# Properties predicted by machine learning for materials that may not exist (not simulated directly)

[ML-r2SCAN] Ga1 Sm1 Y1 (space group P-62m): elastic constant (C33) = 84 GPa
[ML-r²SCAN+rVV10] Mg2CdZnSe4 (space group I-42m): elastic constant (C33) = 67 GPa
[ML-r2SCAN] V3Mn2Pd2 (space group R-3m): elastic constant (C33) = 237 GPa
[ML-r2SCAN] La4 Pd5 Y1 (space group P4/mmm): elastic constant (C33) = 112 GPa
[ML-r2SCAN] Er4 F2 O11 Y4 (space group C2/c): elastic constant (C33) = 239 GPa
[ML-r²SCAN+rVV10] Sr3AlSb3 (space group Pnma): elastic constant (C33) = 65 GPa
[ML-r2SCAN] Ga4 Rh1 Sr1 (space group Pmma): elastic constant (C33) = 102 GPa
[ML-r²SCAN and HSE06] Al1 S6 Sc1 Y2 (space group P1): elastic constant (C33) = 112 GPa
[ML-r2SCAN] F6 Hg1 La1 (space group P-1): elastic constant (C33) = 69 GPa
[ML-r2SCAN] B3 Cr5 (space group I4/mcm): elastic constant (C33) = 533 GPa
[ML-r2SCAN] ordered RbBa2.5Sr1.5In5Bi5 (space group P-3m1): elastic constant (C33) = 45 GPa
[ML-r2SCAN] Au1 Ca2 Si1 (space group P4/mmm): elastic constant (C33) = 93 GPa
[ML-r2SCAN] Al1 Pd6 Sn1 (space group P4/mmm): elastic constant (C33) = 209 GPa
[ML-r²SCAN+rVV10] I3 Np1 Se1 (space group C2/c): elastic constant (C33) = 27 GPa
[ML-r2SCAN] LaPd2Ga (space group R-3m): elastic constant (C33) = 112 GPa
[ML-r2SCAN] Ga3 Pt4 Ti1 Y2 (space group R3m): elastic constant (C33) = 200 GPa
[ML-r2SCAN] Ba1 Ca1 O4 Si1 (space group P-1): elastic constant (C33) = 130 GPa
[ML-r2SCAN] C1 La1 N2 S2 Y1 (space group P3m1): elastic constant (C33) = 130 GPa
[ML-r2SCAN] ordered Mg0.75Zn0.25Al0.75In2.25 (space group P6_3/mmc): elastic constant (C33) = 68 GPa
[ML-r2SCAN] HfMoN2 (space group R-3m): elastic constant (C33) = 465 GPa
[ML-r2SCAN] ZnMgGaTi (space group P4mm): elastic constant (C33) = 125 GPa
[ML-r²SCAN+U+rVV10] O4 Ti1 V1 (space group P2_1/c): elastic constant (C33) = 427 GPa
[ML-r2SCAN] La1 Na1 S2 (space group R3m): elastic constant (C33) = 53 GPa
[ML-r2SCAN] Ag2 Al7 Ca2 Ti1 (space group R-3m): elastic constant (C33) = 161 GPa